Neural-network predictions (not first-principles results).

We ran ML-r2SCAN+rVV10 with HSE06 band edges on the 1L-PtSe$_{2}$/PtTe interface (remark: this method failed a lab check) and found that its Schottky barrier to the conduction band is 0.84 eV.
We ran ML-DFT-r2SCAN on NiPb on amorphous ZrO2 (remark: a learned potential made the glass) and found that its work of separation W$_{sep}$ without relaxation is 0.19 J m-2.
We ran ML-r2SCAN+rVV10 with HSE06 band edges on the 1L-BiOI/Ta(111) interface (remark: this method failed a lab check) and found that its Schottky barrier to the conduction band is -0.69 eV.
When the (1 0 3) facet of SrPb$_{2}$CdF$_{8}$ (Pmmm) is calculated with ML-DFT-r2SCAN, the VBM depth below vacuum is 6.94 eV.
When Pnma Sr2Si(001) on Fm-3m MnSe(100) is calculated with ML-r2SCAN+rVV10 (remark: this method failed a lab check), the work of separation is 0.94 J m-2.
When Cd$_{2}$CoSbO$_{6}$ (C2/m) is calculated with ML-r2SCAN+U, the effective mass of holes is 2.86 m₀.
When Os(0001)/ScPO$_{4}$(100) is calculated with ML-r2SCAN+rVV10 (remark: this method failed a lab check), the work of separation is 0.86 J m-2.
When amorphous SiO2/HfO2 with an oxide layer of 75% Sc and 25% Na is calculated with ML-DFT-r2SCAN (remark: a learned potential made the glass; this method failed a lab check; the HfO2 is largely crystalline), the ΔV$_{th}$ is -0.622 V.